## orthorhombic BiMnO6Ta [Cmm2]
ML-r²SCAN+U results
spacing of the two lowest conduction bands in the spin channel of the CBM: 0.38 eV

## hexagonal F2Li4O2 [P63/mmc]
ML-r2SCAN meta-GGA results
vibrational zero-point energy: 67.9 meV per atom

## cubic As3Ce2O12Pr [P213]
ML-r2SCAN meta-GGA results
intensity of the strongest IR band: 2858 km/mol

## orthorhombic BiCs2PuTe4 [Pccn]
ML-r²SCAN+rVV10 results
net magnetization: 0.000 μ_B/atom

## cubic InPdPtTi [F-43m]
ML-r2SCAN meta-GGA results
R(650 nm): 47.6 %

## TaN (10-10) (P-6m2) on antiperovskite Ti3AlC (100)
ML-r²SCAN+rVV10 results
V_CPD: 1.17 eV

## InTi4S8 [R-3m]
ML-r2SCAN meta-GGA results
wavelength of the reflectance dip: 438 nm

## tetragonal Ga9GeZr2 [P4/mmm]
ML-r2SCAN meta-GGA results
figure of merit ρ0λ: 10.8 ×10⁻¹⁶ Ω m²

## Ta3Zn2In [P4/mmm]
ML-r2SCAN meta-GGA results
absorptive part ε2 of the complex permittivity for 633 nm light: 19.2

## PrNdYZr [P-62m]
ML-r2SCAN meta-GGA results
wavelength of the reflectance dip: 639 nm

## monoclinic CoGeS3 [P21/m]
ML-r²SCAN+rVV10 results
phonon cut-off frequency ν_max: 395 cm-1

## rhombohedral Ba12In7Ti [R-3]
ML-r2SCAN meta-GGA results
cohesive energy: 2.63 eV atom⁻¹